{"formula": "K2BaVS4", "sg": "I-42m", "xc": "ML-r2SCAN+rVV10", "estimated E_g [eV]": 0.30}
{"formula": "strontium calcium copper germanide (SrCaCuGe3)", "sg": "Pc", "xc": "ML-r2SCAN meta-GGA", "estimated E_g [eV]": 0.00}
{"formula": "gold indium hafnium oxide (AuInHfO5)", "sg": "P4212", "xc": "ML-r2SCAN+rVV10", "estimated E_g [eV]": 1.83}
{"formula": "In4Sb2Te3Pt3", "sg": "C2/m", "xc": "ML-r2SCAN+rVV10", "estimated E_g [eV]": 0.00}